Estimates for ideal, clean interfaces

Calculations on the Ti6O(0001)/ThRh3(111) interface with estimated r²SCAN+rVV10 yield a work of interfacial separation of 5.04 J/m². Calculations on P63/mmc NbSe2(0001) on P42/mnm TaO2(100) with estimated r²SCAN+rVV10 yield a work of interfacial separation of 0.5 J/m². With estimated r²SCAN+rVV10, we obtain for the cadmium germanium arsenide (100)/copper antimony disulfide (001) interface a work of interfacial separation of 0.66 J/m². Calculations on the nickel antimonide (10-10)/Ta2Ni(211) interface with estimated r²SCAN+rVV10 yield a work of interfacial separation of 3.01 J/m². Calculations on the scandium fluoride (110)/orthorhombic strontium zirconate (001) interface with estimated r²SCAN+rVV10 yield a work of interfacial separation of 2.23 J/m². Calculations on P-1 HfZrO4(001) [baddeleyite (001)] on Pnma SrCO3(101) with estimated r²SCAN+rVV10 yield a work of interfacial separation of 1.02 J/m². With estimated r²SCAN+rVV10, we obtain for the tantalum disulfide (0001)/KDyS2(0001) interface (remark: this method failed a lab check: work of separation) a work of interfacial separation of 0.42 J/m². With estimated r²SCAN+rVV10, we obtain for the tin(100)/La4Ti3O12(01-12) interface (remark: this method failed a lab check: work of separation) a work of interfacial separation of 0.71 J/m². With estimated r²SCAN+rVV10, we obtain for the beryllium(0001)/BaMoO3(100) interface a work of interfacial separation of 1.78 J/m². Calculations on the Nb3Si2(111)/CuMnAs(001) interface with estimated r²SCAN+rVV10 yield a work of interfacial separation of 3.52 J/m². Calculations on the Pt2Ge(10-10)/silver(110) interface with estimated r²SCAN+rVV10 yield a work of interfacial separation of 2.41 J/m². With estimated r²SCAN+rVV10, we obtain for the Nb6C5(11-1)/lutetium(10-10) interface a work of interfacial separation of 4.14 J/m². Calculations on the Pd3Sn(111)/Pt3Si(11-1) interface with estimated r²SCAN+rVV10 yield a work of interfacial separation of 3.33 J/m². Calculations on the barium sulfide (100)/Ca4Sb2O(001) interface with estimated r²SCAN+rVV10 yield a work of interfacial separation of 1.04 J/m². With estimated r²SCAN+rVV10, we obtain for the BaNbO3(100)/manganese dioxide (100) interface (remark: this method failed a lab check: work of separation) a work of interfacial separation of 2.04 J/m². Calculations on the ditantalum boride (001)/cubic carbon(100) interface with estimated r²SCAN+rVV10 (remark: this method failed a lab check: work of separation) yield a work of interfacial separation of 6.51 J/m². Calculations on the yttrium orthovanadate (110)/Ba2BiSbO6(0001) interface with estimated r²SCAN+rVV10 yield a work of interfacial separation of 0.63 J/m². With estimated r²SCAN+rVV10, we obtain for the titanium digermanide (111)/palladium(100) interface a work of interfacial separation of 3.66 J/m². Calculations on the ditungsten boride (101)/antimony(01-15) interface with estimated r²SCAN+rVV10 yield a work of interfacial separation of 2.57 J/m². Calculations on the calcium tungstate (001)/silica(001) [P43212] interface with estimated r²SCAN+rVV10 yield a work of interfacial separation of 2.3 J/m². With estimated r²SCAN+rVV10, we obtain for the sodium bromide (100)/LiRhO2(10-14) interface a work of interfacial separation of 0.58 J/m². Calculations on Pmmn TaNi3(001) on Pm-3m NdHg(110) with estimated r²SCAN+rVV10 yield a work of interfacial separation of 2.96 J/m². Calculations on P63/mmc Cr2AlC(10-10) on I41/a SrZnF4(101) with estimated r²SCAN+rVV10 (remark: this method failed a lab check: work of separation) yield a work of interfacial separation of 1.04 J/m². Calculations on the tantalum hemicarbide (01-11)/YCu5(10-10) interface with estimated r²SCAN+rVV10 yield a work of interfacial separation of 2.9 J/m².